Task: estimate the ML-HSE06 + SOC result for the GaAsSb (93.75% Sb)/HgZnS (12.5% Hg) heterojunction, strained to In₀.₇₅Ga₀.₂₅As (001) (remark: this method failed a lab check).
Answer: hole barrier from the first layer into the second 1.5 eV

Task: estimate the ML-HSE06 + SOC result for the InGaAs (37.5% In)/AlGaAs (68.75% Al) heterojunction, strained to GaAs (001) (remark: this method failed a lab check).
Answer: hole barrier from the first layer into the second 0.5 eV

Q: What does ML-HSE06 + SOC give for the In₀.₇₅Ga₀.₂₅As₀.₉₃₇₅P₀.₀₆₂₅/In₀.₇₅Ga₀.₂₅As₀.₅P₀.₅ heterojunction, strained to InP (001) (remark: this method failed a lab check)?
A: The hole barrier from the first layer into the second is 0.2 eV.

Q: What does ML-HSE06 + SOC give for In0.3125Al0.6875N/In0.375Al0.625N on AlN(0001) (remark: this method failed a lab check)?
A: The hole barrier from the first layer into the second is -0.1 eV.

Q: What does ML-HSE06 + SOC give for the InGaAs (87.5% In)/GaAsSb (93.75% Sb) heterojunction, strained to InP (001) (remark: this method failed a lab check)?
A: The hole barrier from the first layer into the second is -0.7 eV.

Task: estimate the ML-HSE06 + SOC result for the GaAsSb (31.25% Sb)/InGaAs (62.5% In) heterojunction, strained to InP (001) (remark: this method failed a lab check).
Answer: hole barrier from the first layer into the second 0.3 eV

Task: estimate the ML-HSE06 + SOC result for InAs0.1875P0.8125/GaP0.3125Sb0.6875 on Al0.875Ga0.125Sb(001) (remark: this method failed a lab check).
Answer: hole barrier from the first layer into the second -0.6 eV

Task: estimate the ML-HSE06 + SOC result for AlAs0.9375Sb0.0625/Al0.8125Ga0.1875As0.75Sb0.25 on InP(110) (remark: this method failed a lab check).
Answer: hole barrier from the first layer into the second -0.2 eV